Machine-learning estimates, not calculations

ML-r²SCAN+rVV10 run on tetragonal dihafnium silicide (211) covered by rhombohedral nickel carbide (011̄2) finished: work of separation = 4.4 J/m²
ML-r²SCAN+rVV10 run on cubic lithium antimonide (111) covered by tetragonal titanium trialuminide (101) (remark: this method failed a lab check: work of separation) finished: work of separation = 1.3 J/m²
ML-r²SCAN+rVV10 run on cubic silver iodide (111)B covered by hexagonal hafnium diboride (101̄1) (remark: this method failed a lab check: work of separation) finished: work of separation = 1.3 J/m²
ML-r²SCAN+rVV10 run on rhombohedral Ba₃P₂O₈(0001) covered by cubic MgCu₂(111) (remark: this method failed a lab check: work of separation) finished: work of separation = 0.4 J/m²
ML-r²SCAN+rVV10 run on TiAl(101) on MgTiO3(0001) (ilmenite structure) (remark: this method failed a lab check: a work of adhesion's change between two substrates) finished: work of separation = 1.7 J/m²
ML-r²SCAN+rVV10 run on orthorhombic distrontium germanide (100) covered by rhombohedral gallium oxide (011̄2) finished: work of separation = 1.4 J/m²
ML-r²SCAN+rVV10 run on hexagonal calcium monophosphide (101̄0) covered by orthorhombic tungsten diphosphide (111) (remark: this method failed a lab check: work of separation) finished: work of separation = 1.8 J/m²
ML-r²SCAN+rVV10 run on I4/mmm WSi2(101) on Pm-3m LaAlO3(110) (remark: this method failed a lab check: work of separation) finished: work of separation = 1.6 J/m²
ML-r²SCAN+rVV10 run on orthorhombic ditungsten carbide (010) covered by tetragonal diplatinum silicide (101) finished: work of separation = 3.8 J/m²
ML-r²SCAN+rVV10 run on cubic YZn(111) covered by cubic NdZn(110) finished: work of separation = 2.1 J/m²
ML-r²SCAN+rVV10 run on hexagonal Ti₃Se₄(101̄0) covered by tetragonal molybdenum dioxide (001) finished: work of separation = 2 J/m²
ML-r²SCAN+rVV10 run on tetragonal Ti₅Si₄(100) covered by cubic protactinium nitride (111) finished: work of separation = 3.2 J/m²
ML-r²SCAN+rVV10 run on P63/mmc Ti2InN(0001) on I4/mcm TiSb2(101) finished: work of separation = 3.5 J/m²
ML-r²SCAN+rVV10 run on Pm-3m ThTe(110) on Pnma Ru2Si(010) finished: work of separation = 2.9 J/m²
ML-r²SCAN+rVV10 run on cubic rhodium silicide (110) covered by tetragonal diplatinum silicide (112) finished: work of separation = 2.8 J/m²
ML-r²SCAN+rVV10 run on lead(111) on rock salt-structured titanium nitride (110) (remark: this method has passed no lab check, and failed one on pairs that react) finished: work of separation = 1.6 J/m²
ML-r²SCAN+rVV10 run on cubic LuIr₂(111) covered by tetragonal CuAu(110) finished: work of separation = 3.4 J/m²
ML-r²SCAN+rVV10 run on Pm-3m Fe4N(110) on P-4m2 HgCdTe2(112) [zincblende (110)] (remark: this method failed a lab check: work of separation) finished: work of separation = 1.7 J/m²
ML-r²SCAN+rVV10 run on tetragonal silver gallium selenide (110) covered by cubic terbium arsenide (100) (remark: this method failed a lab check: work of separation) finished: work of separation = 0.7 J/m²
ML-r²SCAN+rVV10 run on orthorhombic Zn₂PN₃(100) covered by orthorhombic Ca₃Ti₂O₇(110) finished: work of separation = 1.5 J/m²
ML-r²SCAN+rVV10 run on cubic YZn(110) covered by hexagonal Nb₅N₆(101̄0) finished: work of separation = 3.4 J/m²
ML-r²SCAN+rVV10 run on orthorhombic disilicon dinitride oxide (110) covered by cubic tantalum carbide (100) (remark: this method failed a lab check: work of separation) finished: work of separation = 1.5 J/m²
ML-r²SCAN+rVV10 run on tetragonal TaNi₂(112) covered by cubic V₃Sb(100) finished: work of separation = 4 J/m²
ML-r²SCAN+rVV10 run on silica(001) (I4̄2d) covered by orthorhombic calcium hydride (100) finished: work of separation = 2.2 J/m²